Neural-network predictions for possibly hypothetical materials:

ML-r2SCAN meta-GGA run on amorphous SiO2/HfO2 stack with an oxide layer whose cations are 75% magnesium and 25% vanadium (remark: a learned potential made the glass; this method failed a lab check; the HfO2 is largely crystalline) finished: gate threshold voltage shift = -0.272 V
ML-r2SCAN+rVV10 run on Zn(0001)/HfN(110) interface (remark: this method failed a lab check) finished: W_sep = 2.46 J m-2
ML-HSE06 hybrid DFT run on bixbyite-type Bi2O3, C replacing Bi (remark: further charges may be stable) finished: transition level ε(0/−1) measured from the VBM = 2.27 eV
ML-r2SCAN meta-GGA run on RuRhPt2(001) surface (space group P4mm, #99) finished: work function φ = 5.35 eV